Calculated results with some random noise added

Compound	Space group	Case	Method	Remark	Result
monoclinic HfO2	P21/c	Al on Hf's site next to In on Hf's site	approximate HSE06	the host may rearrange around Al_Hf–In_Hf(0)	E_bind (neutral pair from neutral constituents, positive if bound) 1.51 eV
alpha-Al2O3	R-3c	vacancy of Al next to interstitial H	approximate HSE06	the host may rearrange around v_Al–H_i(-4); v_Al–H_i(-4) may not be converged	(-2/-4) charge transition level above the VBM 7.31 eV
4H-SiC	P63mc	Be on Si's site next to P on Si's site	approximate HSE06	-	(0/-1) charge transition level above the VBM 0.93 eV
wurtzite aluminium nitride	P63mc	complex formed by a Zr substitutional on Al and interstitial N (Zr_Al–N_i)	approximate HSE06	-	E_bind (neutral pair from neutral constituents, positive if bound) 3.82 eV
ordered Hf0.5Zr0.5O2	Pc	complex formed by an Al substitutional on Hf and a Si substitutional on Hf (Al_Hf–Si_Hf), ordered alloy structure	approximate HSE06	the host may rearrange around Al_Hf–Si_Hf(+1)	E_bind ((Al_Hf–Si_Hf)[+1] formed from Al_Hf[0] + Si_Hf[+1], positive if bound) 0.03 eV
elemental silicon-I	-	complex formed by Se on a lattice site and Se on a lattice site (Se_Si–Se_Si)	approximate HSE06	-	E_bind ((Se_Si–Se_Si)[+1] formed from Se_Si[0] + Se_Si[+1], positive if bound) 2.09 eV
alpha-quartz silicon(IV) oxide	P3221	complex formed by a S substitutional on O and an O-site vacancy (S_O–V_O)	approximate HSE06	S_O–v_O(-2) has rearranged away from the named sites; the host may rearrange around S_O–v_O(-2)	(-1/-2) charge transition level above the VBM 8.11 eV
wurtzite gallium mononitride	-	complex formed by an As substitutional on N and a N-site vacancy (As_N–V_N)	approximate HSE06	-	E_bind (EF at the CBM, positive if bound) 1.3 eV
monoclinic zirconium(IV) oxide	-	Mg_i diffusion, doubly positive	approximate r²SCAN	-	ΔEm for 3D migration 2.75 eV